Estimated by a model fitted to DFT

When Ba on Si's site next to a vacancy of Si in 3C-SiC [F-43m] is calculated with ML-estimated HSE06, the Eb (Ba_Si[0] + V_Si[0] ⇌ (Ba_Si-V_Si)[0], positive if bound) is 2.68 eV.
When La on Ga's site next to S on As's site in zinc-blende GaAs [F-43m] is calculated with ML-HSE06, the Eb (La_Ga[0] + S_As[+] ⇌ (La_Ga-S_As)[+], positive if bound) is 0.37 eV.